GaSb/In0.0625Al0.9375As, (110) orientation, at the in-plane lattice constant of Ge
functional: ML-HSE06 + spin-orbit coupling
remark: this method failed a lab check
valence band step from In0.0625Al0.9375As to GaSb: 1.69 eV

amorphous Si52Al21Ga18B9 oxide
functional: ML-r2SCAN+rVV10
remark: a learned potential made the glass
formation energy: -2.77 eV atom⁻¹

SrF2(111)/TiSi2(001) [Fddd] interface
functional: ML-r2SCAN+rVV10
remark: this method failed a lab check
ideal work of separation: 0.81 J/m²

La3SnSb [P21/m]
functional: ML-r2SCAN+rVV10
formation enthalpy: -1.01 eV atom⁻¹